Surrogate-model predictions

DyH2(111) on an AuZn(110) substrate was studied in estimated r2SCAN+rVV10, where its interface separation energy equals 2.08 J/m^2.
Mo2GaC(0001) on a Ta2C(10-10) substrate was studied in estimated r2SCAN+rVV10, where its interface separation energy equals 6.02 J/m^2.
Within estimated r2SCAN+rVV10, SrHg(100) on a NbIr3(100) substrate is found to have an interface separation energy of 3.14 J/m^2.
Within estimated r2SCAN+rVV10, the interface between Pd(111) and TiAl-terminated Ti3AlC(001) (remark: this method has passed no lab check, and failed one on pairs that react) is found to have a work of interfacial separation per unit area of 4.46 J/m^2.
Within estimated r2SCAN+rVV10, P63/mmc Be(0001) on P63/mmc Ru(0001) is found to have an interface separation energy of 4.81 J/m^2.
PaIr3(100) on a Cd(0001) substrate was studied in estimated r2SCAN+rVV10, where its interface separation energy equals 3.05 J/m^2.
In(101) on a Gd2BiO2(101) substrate was studied in estimated r2SCAN+rVV10, where its interface separation energy equals 0.79 J/m^2.
Ag2SiO3(010) on a MgWO4(010) substrate was studied in estimated r2SCAN+rVV10, where its interface separation energy equals 0.81 J/m^2.
TaN(10-10) (P-6m2) on a PbS(110) substrate was studied in estimated r2SCAN+rVV10 (remark: this method failed a lab check: work of separation), where its interface separation energy equals 0.71 J/m^2.
the interface between Ba(110) and Sc-terminated ScB2(0001) was studied in estimated r2SCAN+rVV10 (remark: this method has passed no lab check, and failed one on pairs that react), where its work of interfacial separation per unit area equals 1.39 J/m^2.
Within estimated r2SCAN+rVV10, t-ZrO2(100) on an AlO2H(100) substrate is found to have an interface separation energy of 0.96 J/m^2.
Within estimated r2SCAN+rVV10, Fm-3m Ag(111) on Fm-3m SrF2(110) (remark: this method failed a lab check: work of separation) is found to have an interface separation energy of 0.41 J/m^2.
La2Sn2O7(100) on a TiO2(112) (I41/amd) substrate was studied in estimated r2SCAN+rVV10, where its interface separation energy equals 1.46 J/m^2.
Cr(110) on SnO(001) (litharge structure) was studied in estimated r2SCAN+rVV10 (remark: this method failed a lab check: a work of adhesion's change between two substrates), where its work of interfacial separation per unit area equals 1.62 J/m^2.
Ti3InN(111) on a Ti3AlC(110) substrate was studied in estimated r2SCAN+rVV10, where its interface separation energy equals 3.69 J/m^2.
Ni3P(100) on a Ti2C(100) substrate was studied in estimated r2SCAN+rVV10, where its interface separation energy equals 4 J/m^2.